Task: estimate the ML-r²SCAN with HSE06 band edges result for the hydrogen interstitial in HgZnS2 [No. 31] (remark: further charges may be stable).
Answer: (+1/0) defect level above the top of the valence band 1.47 eV

Q: What does ML-DFT-r2SCAN give for Fr2IrAgH6 [R3]?
A: The m_e* is 0.78 m_e.

Q: What does ML-r²SCAN+rVV10 give for amorphous Nb61Al34Si5 oxide (remark: a learned potential made the glass)?
A: The Young modulus is 83 GPa.

Task: estimate the ML-DFT-HSE06 result for the (110) face of TiWO4 [No. 12] (from the bulk band edges).
Answer: ionisation energy 5.25 eV

Q: What does ML-r²SCAN and HSE06 give for RbNaHg2Rh2F12 [No. 36]?
A: The total (electronic + ionic) dielectric constant is 7.3.

Q: What does ML-DFT-r2SCAN give for TmCu5P3 [No. 62] (remark: 4f levels left out)?
A: The estimated energy gap is 0.00 eV.

Q: What does ML-DFT-r2SCAN give for the largely disordered ReTl/amorphous HfO2 interface (remark: a learned potential made the glass)?
A: The unrelaxed interfacial separation energy per unit area is 0.59 J m-2.

Task: estimate the ML-DFT-r2SCAN result for Ti2Cu5Fe6 [No. 166].
Answer: formation energy from the elements 0.01 eV per atom

Task: estimate the ML-DFT-r2SCAN result for Mg3Al on amorphous HfSiO4 with 7 O/nm² between them (remark: a learned potential made the glass).
Answer: unrelaxed interfacial separation energy per unit area 2.44 J m-2

Task: estimate the ML-r²SCAN+rVV10 with HSE06 band edges result for monolayer PdS2 on ZrSiSe (remark: this method failed a lab check).
Answer: Schottky barrier height for electrons 0.92 eV

Q: What does ML-r²SCAN+rVV10 give for ScSnS3 [P-31m] (temperature: 300)?
A: The isotopically pure average lattice thermal conductivity at room temperature (r2SCAN, BTE) is 5.0 W m-1 K-1.

Q: What does ML-DFT-r2SCAN give for CaSc4Pt5 [No. 123]?
A: The modulus of rigidity is 44.3 GPa.

Task: estimate the ML-r²SCAN+rVV10 with HSE06 band edges result for Ga(010) on B2O3(01−11) (trigonal boria structure).
Answer: Schottky barrier height for electrons 3.46 eV

Task: estimate the ML-r²SCAN+rVV10 result for Ni (111)/Ti-ended Ti2AlC (0001) (remark: this method failed a lab check).
Answer: work of separation 5.44 J m-2

Q: What does ML-DFT-r2SCAN give for the Sr3Ti/amorphous HfO2 interface, with 2 O/nm² at the interface (remark: a learned potential made the glass)?
A: The unrelaxed interfacial separation energy per unit area is 3.01 J m-2.

Q: What does ML-r²SCAN, from the Fermi surface give for Ta12C7O [No. 1]?
A: The average plasma frequency is 2.54 eV.

Q: What does ML-r²SCAN with HSE06 band edges give for interstitial H in Ge(SeO3)2 [P21/c] (in the growth that favours it most) (remark: further charges may be stable)?
A: The formation energy for E_F in the middle of the band gap is 1.20 eV.

Task: estimate the ML-DFT-r2SCAN result for Hf in Al at 500 K.
Answer: grain boundary segregation free energy -0.34 eV

Q: What does ML-DFT-r2SCAN give for the ZrOs2/AlN (0001) metal-semiconductor junction?
A: The interface energy is 1.92 J m-2.

Q: What does ML-r²SCAN+U+rVV10 give for Mg2Sn2O5 [No. 214]?
A: The modulus of rigidity is 42.8 GPa.

Task: estimate the ML-DFT-HSE06 result for NaBS2O8 [No. 13].
Answer: estimated energy gap 8.26 eV

Task: estimate the ML-DFT-HSE06 result for the (100) surface of Ba2SbO2(AsO4) [Cmc21] (from the bulk band edges).
Answer: ionisation energy 5.69 eV

Q: What does ML-r²SCAN+rVV10 with HSE06 band edges give for BiFeO3 (11-20) on top of KYS2 (0001)?
A: The ΔE_v (BiFeO3 relative to KYS2) is -1.88 eV.

Q: What does ML-r²SCAN+rVV10 give for Cu3Au(111) on BaF2(110) (fluorite structure) (remark: this method failed a lab check)?
A: The work of separation is 0.40 J m-2.

Task: estimate the ML-DFT-r2SCAN result for Hf4ZrTiSn3C3 [No. 123].
Answer: estimated energy gap 0.00 eV

Task: estimate the ML-r²SCAN with HSE06's shift result for amorphous Si76Na19P5 oxide (remark: a learned potential made the glass; this method failed a lab check).
Answer: estimated E_g (Tauc) 6.79 eV

Task: estimate the ML-HSE06+SOC result for In0.125Al0.875As0.5Sb0.5/Hg0.25Mg0.75Se, strained to GaAs (110) (remark: this method failed a lab check).
Answer: ΔE_c (Hg0.25Mg0.75Se relative to In0.125Al0.875As0.5Sb0.5) -0.26 eV

Q: What does ML-DFT-r2SCAN give for HfZrCo2Te2 [No. 160] (at 300 K)?
A: The κ_L (isotopically pure) is 13.1 W m-1 K-1.

Task: estimate the ML-r²SCAN+U result for the (10-10) face of WO3 [No. 159].
Answer: ionisation energy 8.59 eV

Q: What does ML-DFT-r2SCAN give for ScBe13 [No. 226]?
A: The formation energy from the elements is -0.14 eV per atom.

Task: estimate the ML-r²SCAN+rVV10 result for a two-layer Ti5Ga2Te4 slab (remark: this method failed a lab check).
Answer: work of separation 0.374 J m-2

Task: estimate the ML-r²SCAN+rVV10 result for P63mc Ru7B3(0001) on R-3m PtCoO2(01-12) (remark: this method failed a lab check).
Answer: work of separation 3.04 J m-2